Surrogate-model predictions

## zincblende GaAs (No. 216), Fe interstitial paired with O incorporated on the As sublattice
ML-estimated HSE results
remark: shallow levels aren't counted
(+/0) charge transition level above the VBM: 0.66 eV

## anatase TiO2 (No. 141), Li incorporated on the Ti sublattice paired with Br incorporated on the O sublattice
ML-estimated HSE results
remark: shallow levels aren't counted
(0/2−) charge transition level above the VBM: 1.68 eV

## wurtzite AlN (No. 186), B incorporated on the Al sublattice paired with As incorporated on the N sublattice
ML-estimated HSE results
remark: shallow levels aren't counted
(+/0) charge transition level above the VBM: 1.46 eV

## HfSiO4 (I41/amd), O on Si's site next to Te on O's site
ML-HSE results
remark: shallow levels aren't counted
(3+/2+) charge transition level above the VBM: 1.06 eV

## zinc-blende ZnS (F-43m), Ag on Zn's site next to C on S's site
estimated HSE results
remark: shallow levels aren't counted
(2+/+) charge transition level above the VBM: 0.12 eV

## zincite (ZnO), Mn interstitial paired with Ga incorporated on the Zn sublattice
ML-HSE results
remark: shallow levels aren't counted
(4+/3+) charge transition level above the VBM: 0.18 eV

## 4H-SiC, Te incorporated on the Si sublattice paired with Cr incorporated on the C sublattice
ML-HSE results
remark: shallow levels aren't counted
(0/−) charge transition level above the VBM: 2.92 eV

## rutile SnO2 (No. 136), Li incorporated on the Sn sublattice paired with Ga incorporated on the Sn sublattice
ML-predicted HSE results
remark: shallow levels aren't counted
(2−/3−) charge transition level above the VBM: 1.94 eV

## diamond-cubic Ge (No. 227), Fe interstitial paired with a substitutional In dopant
ML-HSE results
remark: shallow levels aren't counted
(+/0) charge transition level above the VBM: 0.02 eV

## MgO (No. 225), In incorporated on the Mg sublattice paired with C incorporated on the O sublattice
ML-HSE results
remark: shallow levels aren't counted
(5+/3+) charge transition level above the VBM: 1.17 eV

## zinc-blende GaP (F-43m), Si on Ga's site next to interstitial Ni
ML-estimated HSE results
remark: shallow levels aren't counted
(2+/+) charge transition level above the VBM: 0.04 eV

## monoclinic ZrO2 (No. 14), interstitial O paired with a Na interstitial
ML-estimated HSE results
remark: shallow levels aren't counted
(+/−) charge transition level above the VBM: 2.17 eV

## diamond (C), substitutional N dopant paired with a substitutional Bi dopant
surrogate HSE results
remark: shallow levels aren't counted
(−/2−) charge transition level above the VBM: 4.97 eV

## diamond cubic Si (No. 227), substitutional Pd dopant paired with a substitutional As dopant
ML-estimated HSE results
remark: shallow levels aren't counted
(0/−) charge transition level above the VBM: 1.02 eV

## corundum (Al2O3), Na incorporated on the Al sublattice paired with C incorporated on the O sublattice
estimated HSE results
remark: shallow levels aren't counted
(2−/3−) charge transition level above the VBM: 5.23 eV

## alpha-quartz GeO2 (P3121), Be on Ge's site next to interstitial Ni
estimated HSE results
remark: shallow levels aren't counted
(−/2−) charge transition level above the VBM: 4.83 eV

## β-Si3N4, Mg incorporated on the Si sublattice paired with In incorporated on the Si sublattice
ML-predicted HSE results
remark: shallow levels aren't counted
(0/−) charge transition level above the VBM: 0.68 eV

## h-BN (P63/mmc), Nb on B's site next to a vacancy of B
ML-predicted HSE results
remark: shallow levels aren't counted
(+/0) charge transition level above the VBM: 2.08 eV

## wurtzite GaN, Sc incorporated on the Ga sublattice paired with Ca incorporated on the Ga sublattice
estimated HSE results
remark: shallow levels aren't counted
(+/0) charge transition level above the VBM: 0.07 eV

## zincblende SiGe, P incorporated on the Si sublattice paired with As incorporated on the Ge sublattice, alloy in an ordered configuration
estimated HSE results
remark: shallow levels aren't counted
(2+/+) charge transition level above the VBM: 0.43 eV

## α-quartz SiO2, K interstitial paired with As incorporated on the Si sublattice
ML-estimated HSE results
remark: shallow levels aren't counted
(+/0) charge transition level above the VBM: 3.02 eV

## Cu2O (No. 224), O vacancy defect paired with Y incorporated on the Cu sublattice
estimated HSE results
remark: shallow levels aren't counted
(2+/+) charge transition level above the VBM: 1.09 eV

## m-HfO2, O vacancy defect paired with K incorporated on the Hf sublattice
ML-estimated HSE results
remark: shallow levels aren't counted
(+/−) charge transition level above the VBM: 1.31 eV

## 2H-WS2, C interstitial paired with Ga incorporated on the W sublattice
ML-HSE results
remark: shallow levels aren't counted
(+/−) charge transition level above the VBM: 0.09 eV

## rhombohedral LaAlO3 (R-3c), Fe on La's site next to a vacancy of Al
estimated HSE results
remark: shallow levels aren't counted
(2−/3−) charge transition level above the VBM: 1.28 eV

## InGaZnO4 (P2/m), Hf on In's site next to Li on Ga's site, an ordered alloy
ML-estimated HSE results
remark: shallow levels aren't counted
(+/0) charge transition level above the VBM: 0.46 eV

## bixbyite In2O3, In vacancy defect paired with S incorporated on the O sublattice
ML-HSE results
remark: shallow levels aren't counted
(+/−) charge transition level above the VBM: 2.4 eV

## ZrHfO4 (No. 7), Zn incorporated on the Hf sublattice paired with F incorporated on the O sublattice, alloy in an ordered configuration
surrogate HSE results
remark: shallow levels aren't counted
(+/0) charge transition level above the VBM: 0.94 eV

## ZB InP, W incorporated on the In sublattice paired with Li incorporated on the In sublattice
ML-predicted HSE results
remark: shallow levels aren't counted
(+/0) charge transition level above the VBM: 0.91 eV

## cubic Y2O3 (No. 206), Si incorporated on the O sublattice paired with Fe incorporated on the Y sublattice
ML-estimated HSE results
remark: shallow levels aren't counted
(+/0) charge transition level above the VBM: 3.35 eV

## cubic BAs, Si incorporated on the B sublattice paired with O incorporated on the As sublattice
estimated HSE results
remark: shallow levels aren't counted
(+/0) charge transition level above the VBM: 0.49 eV

## antiferrodistortive TiSrO3, Mg incorporated on the Ti sublattice paired with Ga incorporated on the Sr sublattice
ML-HSE results
remark: shallow levels aren't counted
(−/3−) charge transition level above the VBM: 3.28 eV